Machine-learned estimates follow: all values approximate what the named method would give, and none is a calculation or measurement. Some random noise has been added.

For O substituting for Si directly beside substitutional W on the Ge site in SiGe, the ML-HSE06 complex binding energy (sum of the two neutral formation energies minus that of the neutral pair) is 2.62 eV.
Our ML-HSE06 estimate of the neutral binding energy (referenced to the two isolated neutral defects, positive if pairing is favoured) for Ga2O3 (C2/m) containing an extra C atom between lattice sites and the Mo-on-Ga substitution as nearest neighbours is 0.88 eV.
In the ML-r2SCAN description of a film of Zr(0001) on Ti-ended TiB2(0001) (aluminium diboride structure) with 6.8 atoms/nm² of Cr at the interface (remark: not checked against measurements), the work of separation (relaxed, with the impurity staying on whichever surface gives the lower energy) is about 4.1 J/m2.
Modelling a film of Au(111) on Nb2O5(111) (B-type pentoxide structure) with 5.0e14 S atoms per square centimetre at the interface (remark: not checked against measurements) with ML-r2SCAN, one finds that the relaxed separation energy per unit area is 0.04 J/m².
Checked the ML-r2SCAN+rVV10 relaxed work of separation (impurity left on the energetically preferred surface) for the Sb(0001)/corundum-type Al2O3(0001) interface with P impurities at 8.8e14 cm⁻² (remark: this method failed a lab check: a work of adhesion's change between two substrates) and got 0.4 J/m².
The relaxed separation work (lower of the values for leaving the impurity on the film or on the substrate) for the Cd(0001)/TiO2-ended BaTiO3(001) (cubic perovskite structure) junction incorporating an amount of O equivalent to 1.08 ML (remark: this method failed a lab check: a work of adhesion's change between two substrates), according to ML-r2SCAN+rVV10, is 0.70 J/m2.
With ML-r2SCAN, the segregation energy (minimum dopant energy over interface sites minus its energy within the semiconductor) for C on the Si sublattice at the interface between PdGe (MnP type) and Si(111) (remark: an idealized interface) is -0.66 eV.
Applied to a single Pt interstitial at an interface site in the Re (hcp)/Si(001) stack (remark: an idealized interface), ML-r2SCAN gives the segregation energy (final minus initial energy as the dopant leaves the semiconductor interior for the best interface site) as -3.41 eV.
Result for In on the Si sublattice in the interfacial region of Rh2Si (Co2Si type)/Si(110) (remark: an idealized interface), ML-r2SCAN level, best-site segregation energy: -1.34 eV.
